Q: What does ML-r2SCAN+rVV10 give for the In(101)–V-ended SrVO3(001) interface (remark: this method failed a lab check)?
A: The ideal work of separation (W_sep) is 0.8 J m-2.

Q: What does ML-r2SCAN+rVV10 with HSE06 band edges give for Cu(001) on Si2N2O(110) (sinoite structure)?
A: The barrier height Φ_Bn is 4.2 eV.

Task: estimate the ML-r2SCAN meta-GGA result for amorphous C51Zr31Ta18 oxide (remark: a learned potential made the glass).
Answer: static relative permittivity 12

Q: What does ML-r2SCAN meta-GGA give for the (01-12) surface of Ca3SiO [R-3m]?
A: The E_surf is 0.9 J m-2.